In place of calculations or measurements, all entries below give a machine-learned model's estimate of what the named method would yield. Some random noise has been added.

This section concerns the TiN(001)/β-YF3-type YF3(010) boundary decorated with O at 0.62 monolayer coverage (remark: not checked against measurements), whose work of separation (relaxed, with the impurity staying on whichever surface gives the lower energy) in ML-estimated r2SCAN is 0.3 J/m².
The entry for a single P atom replacing Si next to the Y-on-Ge substitution in SiGe, ordered as zinc blende (the real alloy is random) records the ML-estimated HSE06 neutral binding energy (referenced to the two isolated neutral defects, positive if pairing is favoured) as 2.4 eV.
The ML-estimated HSE06 binding energy for the Au_Si substitutional defect next to one Al atom in an interstitial position in Si (remark: all defects neutral) is about 2.3 eV.
Using ML-estimated HSE06, we find that the interstitial-to-cluster binding energy for the Cl_i defect added to a dopant-vacancy complex of composition Al4V in silicon (remark: all defects neutral) is 5.4 eV.
For the relaxed work of separation (cost per unit area of detaching the film, with the impurity on the more favourable face) for the Pt(111)-on-wolframite-type InTaO4(-111) interface carrying 1/4 ML of B (remark: not checked against measurements), the ML-estimated r2SCAN value is about 1.2 J/m2.
For the SGaV complex in germanium, we find the ML-estimated HSE06 total binding energy (energy released on assembling the neutral cluster from isolated neutral defects) to be 2.92 eV.
ML-estimated r2SCAN+rVV10 | Cu3Au(111) on AlF3(10-10) (rhombohedral trifluoride structure) with H at an areal density of 3.3 nm^-2 trapped beneath the film (remark: this method failed a lab check: a work of adhesion's change between two substrates) | work of separation (relaxed separated slabs minus the joined interface, per unit area, with the impurity on its preferred side) | about 0.3 J/m²
